Estimates, from a fitted model

# ML-estimated heat conductivity [W/(cm K)]
Fe0.03Al1.97O3 is 0.201
Ca4ErGa3O10 is 0.0258
AlGeTe3 is 0.0105
AgSb2 is 0.166
KNa2(OH)3 (space group P21/m) is 0.0253
GdYO3 is 0.0288
Nd0.01VYb0.99S4 is 0.0183
Zr0.21Ti0.79CoSb is 0.136
Zn9Cd4Ga2Se16 is 0.0223
LiFe6P4 is 0.0482
Cs3Tb2I6Cl3 is 0.00398
Sr3As2O8 is 0.0249
Ti5AgSb3 is 0.0471
Ba0.15Ca0.85SnO3 is 0.0336
Nb3AgS6 is 0.0250
Ti2PtO6 is 0.100